Estimated by a model fitted to DFT

Compound; Functional; Work of separation [J/m²]
P6/mmm ScB2(0001) on P63/mmc Pt2B(0001); ML-predicted r2SCAN+rVV10; 5